Machine-learning estimates, not calculations

Compound  Space group  Case  Method  Remark  Result
wurtzite AlN  P63mc  substitutional Ga on the Al sublattice beside Br substituting for N  estimated HSE06  -  stabilization energy of the pair in Br_N(+2) + Ga_Al(0) → Br_N–Ga_Al(+2) 0.12 eV
rutile SnO2  -  Mg on the Sn sublattice with the Sn monovacancy as its nearest neighbour  ML-predicted HSE06  -  binding energy of the complex formed via Mg_Sn(-2) + v_Sn(0) → Mg_Sn–v_Sn(-2) 0.98 eV
monoclinic HfO2  -  Nb_Hf substitution next to a K_i interstitial  ML-predicted HSE06  -  binding energy of the -1 complex 0.44 eV
β-Si3N4  -  Mg_Si-Te_N complex  ML-HSE06  -  binding energy for Mg_Si(-2) + Te_N(-1) → Mg_Si–Te_N(-3) -0.24 eV
cubic Sc2O3  -  Hf replacing a Sc atom next to Mg on the Sc site  ML-predicted HSE06  -  energy released by the reaction Hf_Sc(+1) + Mg_Sc(-1) → Hf_Sc–Mg_Sc(0) 0.33 eV
zinc-blende GaAs  -  Ga at a site normally held by As next to the Fe-on-Ga substitution  surrogate HSE06  -  binding energy (positive if they attract) (Fe_Ga(0) + Ga_As(-1) → Fe_Ga–Ga_As(-1)) 0.82 eV
HfZrO4  Pc  one Ti atom in place of a host Zr atom as a nearest neighbour of In at a site normally held by Zr, an ordered alloy  surrogate HSE06  -  binding energy of the -2 complex -0.09 eV
4H-SiC  P63mc  Al on Si's site next to In on Si's site  surrogate HSE06  shallow levels aren't counted  -1/-2 ionization level above the VBM 0.98 eV
hexagonal La2O3  P-3m1  first-neighbour pair formed by Ge on the La sublattice and the Ti-on-La substitution  ML-HSE06  shallow levels aren't counted  charge transition level (+2/0) below the conduction band minimum 1.97 eV
wurtzite ZnO  -  carbon at an oxygen site next to interstitial zinc  ML-predicted HSE06  -  neutral binding energy 2.67 eV
monoclinic ZrO2  P21/c  lanthanum on the zirconium site next to a lithium atom at an interstitial site  ML-estimated HSE06  -  neutral-state association energy 4.67 eV
periclase (MgO)  -  Ca-on-Mg substitution immediately neighbouring Y on the Mg sublattice  ML-estimated HSE06  -  binding energy evaluated at the conduction band's bottom 0.2 eV
α-Al2O3  R-3c  Ca_Al substitution next to a Sn atom occupying an Al site  estimated HSE06  -  binding energy of the neutral pair 5.57 eV
rutile TiO2  P42/mnm  first-neighbour pair formed by In at a site normally held by Ti and K at an interstitial site  ML-estimated HSE06  -  binding energy for In_Ti(0) + K_i(+1) → In_Ti–K_i(+1) 0.09 eV
monoclinic Ga2O3  -  K_i interstitial beside a chromium interstitial  surrogate HSE06  -  binding energy, neutral complex from neutral partners 0.24 eV
wurtzite GaN  P63mc  V_Ga vacancy next to a V_Ga vacancy  ML-HSE06  shallow levels aren't counted  transition level below conduction band (-3/-4) 0.53 eV